# Surrogate-model predictions for possibly hypothetical materials (not simulated directly)

With ML-r2SCAN with HSE06 band edges, we obtain for the O vacancy (VO) in Ba₂Ca₃Mo₃O₁₄ (P3m1, #156) (growth conditions most conducive to defect formation) (remark: further charges may be stable) a midgap formation energy of -1.03 eV.

Calculations on a Cu substitutional on Mg (CuMg) in ordered Mg₀.₅Cd₀.₅Te (I4̄2d, #122) (growth conditions most conducive to defect formation) with ML-r2SCAN+rVV10 with HSE06 band edges (remark: further charges may be stable) yield a midgap formation energy of 0.31 eV.

Calculations on Ni on K's site in K3PoF (Pm-3m) (in the growth that favours it most) with ML-r2SCAN with HSE06 band edges (remark: further charges may be stable) yield a midgap formation energy of 2.19 eV.

With ML-r2SCAN+rVV10 with HSE06 band edges, we obtain for Cr on In's site in ZnInAsTe (R3m) (in the growth that favours it most) (remark: further charges may be stable) a midgap formation energy of 1.41 eV.

Calculations on a H interstitial defect (Hᵢ) in ordered Zr₀.₇₅Ti₀.₂₅O₂ (I4̄2m, #121) with an ML model of the study of a defect (r2SCAN, against HSE06's band edges) (remark: further charges may be stable) yield an energy of formation of the defect with the Fermi energy at the gap centre, in the growth limit that favours it of 0.72 eV.

Calculations on a H interstitial defect (Hᵢ) in ordered Hg₀.₇₅Cd₀.₂₅Te (P4̄3m, #215) with an ML model of the study of a defect (r2SCAN+rVV10, against HSE06's band edges) (remark: further charges may be stable) yield an energy of formation of the defect with the Fermi energy at the gap centre, in the growth limit that favours it of 1.28 eV.

Calculations on a N substitutional on O (NO) in SrY₂PtO₅ (P4/mbm, #127) (growth conditions most conducive to defect formation) with ML-r2SCAN with HSE06 band edges (remark: further charges may be stable) yield a midgap formation energy of 2.88 eV.

Calculations on a Nb substitutional on vanadium (Nb_V) in Ba₂V₂O₇ (P1̄, #2) with an ML model of the study of a defect (r2SCAN, against HSE06's band edges) (remark: further charges may be stable) yield an energy of formation of the defect with the Fermi energy at the gap centre, in the growth limit that favours it of 1.11 eV.

With ML-r2SCAN with HSE06 band edges, we obtain for an Ag substitutional on P (AgP) in ZnGeP₂ (I4̄2d, #122) (growth conditions most conducive to defect formation) (remark: further charges may be stable) a midgap formation energy of 1.90 eV.

With an ML model of the study of a defect (r2SCAN, against HSE06's band edges, with one trapped carrier's self-interaction removed), we obtain for a Zr substitutional on Y (ZrY) in YOF (P4/nmm, #129) (remark: further charges may be stable) an energy of formation of the defect with the Fermi energy at the gap centre, in the growth limit that favours it of -0.43 eV.

With ML-r2SCAN with HSE06 band edges, we obtain for Sn on B's site in Ba7Zr(BO3)6 (R-3) (in the growth that favours it most) (remark: further charges may be stable) a midgap formation energy of 1.77 eV.

Calculations on F on the Ti site (FTi) in NaLiTi₂H₂F₁₂ (P1, #1) (growth conditions most conducive to defect formation) with ML-r2SCAN with HSE06 band edges (remark: further charges may be stable) yield a midgap formation energy of 3.86 eV.